formula; symmetry; functional; result
BaRh₂Ge₂; I4/mmm; ML-r2SCAN; mean linear CTE at 300 K 11 ×10⁻⁶ K⁻¹
La₃InN₂; P6₃/mmc; ML-r²SCAN, quasi-harmonic to first order; average linear CTE at 300 K (r2SCAN) 11 ×10⁻⁶ K⁻¹
La₈Tm₂Ga₄Si₃; Pma2; ML-r²SCAN, quasi-harmonic to first order; average linear CTE at 300 K (r2SCAN) 11 ×10⁻⁶ K⁻¹
HfTi₂InB; P4/mmm; ML-r2SCAN; mean linear CTE at 300 K 7 ×10⁻⁶ K⁻¹
RbNa₂Sb₉O₂₄; P2₁/c; ML-r²SCAN, quasi-harmonic to first order; average linear CTE at 300 K (r2SCAN) 6 ×10⁻⁶ K⁻¹
Li4C4Bi; R-3m; ML-r²SCAN, quasi-harmonic to first order; average linear CTE at 300 K (r2SCAN) 22 ×10⁻⁶ K⁻¹
Zr₃Ti₂N₂; Pm; ML-r2SCAN; mean linear CTE at 300 K 6 ×10⁻⁶ K⁻¹
AgGeBiSe; R3m; ML-r2SCAN; mean linear CTE at 300 K 9 ×10⁻⁶ K⁻¹
Ni₆GeSb; Pmm2; ML-r²SCAN, quasi-harmonic to first order; average linear CTE at 300 K (r2SCAN) 14 ×10⁻⁶ K⁻¹
MgCN2; Pna21; ML-r²SCAN, quasi-harmonic to first order; average linear CTE at 300 K (r2SCAN) 5 ×10⁻⁶ K⁻¹
KNaIn₂S₃O; R3̄m; ML-r²SCAN, quasi-harmonic to first order; average linear CTE at 300 K (r2SCAN) 18 ×10⁻⁶ K⁻¹
Rb₄LiErAs₂S₈; C2/m; ML-r²SCAN+rVV10; mean linear CTE at 300 K 26 ×10⁻⁶ K⁻¹
La₂Mo₂Pb₃; C2/m; ML-r²SCAN, quasi-harmonic to first order; average linear CTE at 300 K (r2SCAN) 13 ×10⁻⁶ K⁻¹
Ta₄Fe₄AgAu₆; C2/m; ML-r2SCAN; mean linear CTE at 300 K 11 ×10⁻⁶ K⁻¹
Mg₂Ge₃O₈; C2/m; ML-r2SCAN; mean linear CTE at 300 K 7 ×10⁻⁶ K⁻¹
FeCo₂In₃; Pmma; ML-r²SCAN, quasi-harmonic to first order; average linear CTE at 300 K (r2SCAN) 16 ×10⁻⁶ K⁻¹